Surrogate-model predictions

## Ag(100) (Fm-3m) deposited on BiTi8O7(010) (Cmmm)
ML-r2SCAN+rVV10 results
work of interfacial separation: 1.5 J/m2

## Pt2Si(101) (I4/mmm) deposited on ZrTe5(010) (Cmcm)
ML-r2SCAN+rVV10 results
work of interfacial separation: 0.9 J/m2

## Cu(111) (Fm-3m) deposited on CoO(100) (Fm-3m)
ML-r2SCAN+rVV10 results
remark: this method failed a lab check: work of separation
work of interfacial separation: 1.3 J/m2

## Fe3C(010) (Pnma) deposited on Pt(110) (Fm-3m)
ML-r2SCAN+rVV10 results
work of interfacial separation: 5.2 J/m2